Estimated by a model fitted to DFT

According to estimated r2SCAN+rVV10, monoclinic CuNbO3(110) with a delafossite PtCoO2(11-20) overlayer (remark: this method failed a lab check: work of separation) has an ideal work of separation of 1.63 J/m2.
According to estimated r2SCAN+rVV10, cubic BAs(110) with an orthorhombic BiInO3(100) overlayer has an ideal work of separation of 1.83 J/m2.
At the estimated r2SCAN+rVV10 level, cubic Cu3TaS4(110) with a hexagonal TiB2(0001) overlayer (remark: this method failed a lab check: work of separation) shows an ideal work of separation of 2.84 J/m2.
At the estimated r2SCAN+rVV10 level, the Zn(0001)/molybdenum disilicide-structured MoSi2(101) interface (remark: this method has passed no lab check, and failed one on pairs that react) shows an ideal work of separation of 1.91 J/m2.